Formula  Symmetry  Theory  Result
rhombohedral SnPb3F8  R-3m, No. 166  ML-r²SCAN+rVV10  energy offset of the second conduction band from the first 0.62 eV
monoclinic RhPtNiCuZn10  C2/m, No. 12  ML-DFT (r2SCAN)  average interband contribution to Im(ε) in the 800–2500 nm range 39.3